Machine-learning estimates, not calculations

Calculations on a film of antifluorite Rh2P(111) on tetragonal MnIr(112) with ML-estimated r2SCAN+rVV10 yield a work per unit area to separate the interface into two free surfaces of 3.44 J/m². Calculations on a film of cubic YH2(111) on tetragonal BaMoO4(101) with ML-estimated r2SCAN+rVV10 (remark: this method failed a lab check: work of separation) yield a work per unit area to separate the interface into two free surfaces of 0.66 J/m².